At the ML-r2SCAN+rVV10 level, amorphous 61.9Al2O3-22GeO2-7.6P2O5-8.5TiO2 (mol%) (remark: a learned potential made the glass) shows a mass density ρm of 3.33 g/cm^3.